Compound & Symmetry & Case & Theory & Remark & Result \\
\hline
strontium zirconium oxide (Sr$_2$ZrO$_4$) & C2/m & - & ML-r²SCAN shifted to the HSE06 gap & - & direct absorption edge (α = 10 μm⁻¹) 5.94 eV \\
NaNi2IO6 & R3 & - & ML-r²SCAN+U shifted to the HSE06 gap & - & V-number 26.6 \\
La$_4$N$_2$Se$_3$(111) surface & Pnnm & from the bulk band edges & ML-r²SCAN & - & EA 3.03 eV \\
AgIn2Bi & P4/mmm & - & ML-r²SCAN & - & ρ$_{calc}$ 8.92 g/cm^3 \\
intermetallic Sr$_3$MgCo$_8$ & R3m & - & ML-r²SCAN & - & reflectivity at 450 nm 54.2 % \\
iridium selenide (IrSe$_2$) & P6$_3$/mmc & - & ML-r²SCAN+D4 & - & absolute value of the spin polarization at E$_F$ 7.0 % \\
Sc8Ni2BiAs5 & Pc & - & ML-r²SCAN+rVV10 & probably metallic, and in good metals electrons carry most of the heat & κ$_{ph}$,min 0.88 W/(m K) \\
Y3Pt13B2 & P6/mmm & - & ML-r²SCAN & - & imaginary part of the dielectric constant at a wavelength of 633 nm 23.6 \\